In place of calculations or measurements, all entries below give a machine-learned model's estimate of what the named method would yield. Some random noise has been added.

Note that the ML-estimated HSE06 defect-pair binding energy (all species neutral, positive for attraction) for Pt at an interstitial site adjacent to Nb on the Ge sublattice in SiGe is 2.8 eV.
Within ML-estimated HSE06, the binding energy (energy released when two neutral defects form a neutral pair) for SiGe (F-43m) containing Nb on the Ge sublattice and the Na_i defect as nearest neighbours comes to about 0.8 eV.
Here the neutral binding energy (referenced to the two isolated neutral defects, positive if pairing is favoured) for substitutional Be on the Ge site immediately neighbouring a single Te atom replacing Ge in germanium is given by ML-estimated HSE06 as about 2.1 eV.
Property: pair binding energy (energy of the isolated neutral defects minus that of the neutral pair); system: one N atom in an interstitial position and an extra N atom between lattice sites in adjacent positions in the Ge lattice; ML-estimated HSE06 value: 1.8 eV.
For a dopant-vacancy complex of composition Bi3V in Si after capturing a single Zn interstitial (remark: all defects neutral), the interstitial-to-cluster binding energy at the ML-estimated HSE06 level of theory is about 2.8 eV.
For a substitutional Pd atom with a substitutional F atom as its nearest neighbour in Ge (Fd-3m) (remark: all defects neutral), ML-estimated HSE06 gives the binding energy as about 2.1 eV.
For a vacancy whose nearest neighbours include one Bi and two C in Si, the total binding energy (energy released on assembling the neutral cluster from isolated neutral defects) at the ML-estimated HSE06 level of theory is 2.8 eV.
Within ML-estimated HSE06, the pair dissociation energy (energy needed to split the neutral pair into isolated neutral defects) for silicon with a single Ag interstitial sitting right next to substitutional P on the Si site comes to about 0.3 eV.
ML-estimated HSE06 trapping energy (energy released when the neutral cluster binds one more neutral interstitial) for one Hf atom in an interstitial position added to a complex of one vacancy and one As on adjoining lattice sites in germanium: 3.2 eV.
In the case of an extra O atom between lattice sites next to F occupying one Ge site in Ge (Fd-3m) (remark: all defects neutral), the pair binding energy from ML-estimated HSE06 is 1.7 eV.
Within ML-estimated HSE06, the pairwise binding energy for a defect pair in SiGe with the Al-on-Si substitution next to the Cr_i defect (remark: all defects neutral) comes to 1.48 eV.
According to ML-estimated HSE06, the trap binding energy (last interstitial only, all species neutral, positive if trapped) for a complex of one vacancy and three C on adjoining lattice sites in silicon after capturing one Cr atom in an interstitial position equals 3.32 eV.
